ML-r²SCAN + spin-orbit coupling gives ZnK2F4 [P2_1/m, #11] an energy separation of the spin-split valence bands of 0.00 meV.
ML-r²SCAN + spin-orbit coupling gives Rb5SbS4 [C2/m, #12] an energy separation of the spin-split valence bands of 0.00 meV.
ML-r²SCAN + spin-orbit coupling gives Ba2Si3O8 [P2_1/c, #14] an energy separation of the spin-split valence bands of 0.00 meV.
ML-r²SCAN + spin-orbit coupling predicts that BiC3O6 [C2/m] has an energy separation of the spin-split valence bands of 0.00 meV.
ML-r²SCAN + spin-orbit coupling predicts that KBiClF3 [Pbca, #61] has an energy separation of the spin-split valence bands of 0.00 meV.
ML-r²SCAN + spin-orbit coupling predicts that Na3Sr2CaSc3F18 [P2_1, #4] has an energy separation of the spin-split valence bands of 0.09 meV.
ML-r²SCAN + spin-orbit coupling gives Na6TlNbO6 [R-3m, #166] an energy separation of the spin-split valence bands of 0.00 meV.
ML-r²SCAN + spin-orbit coupling predicts that Rb2KInCl6 [P2_1/c, #14] has an energy separation of the spin-split valence bands of 0.00 meV.
ML-r²SCAN + spin-orbit coupling gives Ba3Zn6Si4TeO20 [C2/m, #12] an energy separation of the spin-split valence bands of 0.00 meV.
ML-r²SCAN + spin-orbit coupling gives Ca4AlCl5F6 [P-1] an energy separation of the spin-split valence bands of 0.00 meV.
ML-r²SCAN + spin-orbit coupling predicts that Cd3(C4O4)2(OH)2 [C2/m] has an energy separation of the spin-split valence bands of 0.00 meV.
ML-r²SCAN + spin-orbit coupling predicts that Eu(SCP)Cl [Pnma] has an energy separation of the spin-split valence bands of 0.00 meV.
ML-r²SCAN + spin-orbit coupling gives PbHBrF2 [R3m, #160] an energy separation of the spin-split valence bands of 30.75 meV.
ML-r²SCAN + spin-orbit coupling predicts that RbLiTcCl6 [P-31c, #163] has an energy separation of the spin-split valence bands of 0.00 meV.
ML-r²SCAN + spin-orbit coupling gives CeCd(PO4)2 [Cmc21] an energy separation of the spin-split valence bands of 2.03 meV.
ML-r²SCAN + spin-orbit coupling predicts that Cu2ZnSiTe2Se2 [P1] has an energy separation of the spin-split valence bands of 4.64 meV.
ML-r²SCAN + spin-orbit coupling predicts that Rb8Sc2Sn2O11 [P-1, #2] has an energy separation of the spin-split valence bands of 0.00 meV.
ML-r²SCAN + spin-orbit coupling predicts that Rb4Ca3F10 [I4/mmm] has an energy separation of the spin-split valence bands of 0.00 meV.
ML-r²SCAN + spin-orbit coupling predicts that SrCaB2O5 [P21/c] has an energy separation of the spin-split valence bands of 0.00 meV.
ML-r²SCAN + spin-orbit coupling gives YMgIn3SnN6 [P2_1, #4] an energy separation of the spin-split valence bands of 0.02 meV.
ML-r²SCAN + spin-orbit coupling gives In2Sr3O6 [Pbam, #55] an energy separation of the spin-split valence bands of 0.00 meV.
ML-r²SCAN + spin-orbit coupling predicts that LiGaS2 [P2_1, #4] has an energy separation of the spin-split valence bands of 0.11 meV.
ML-r²SCAN + spin-orbit coupling gives Cs3TeF [Pm-3m] an energy separation of the spin-split valence bands of 0.00 meV.
ML-r²SCAN + spin-orbit coupling gives Na3Tl(NO3)4 [R32, #155] an energy separation of the spin-split valence bands of 3.10 meV.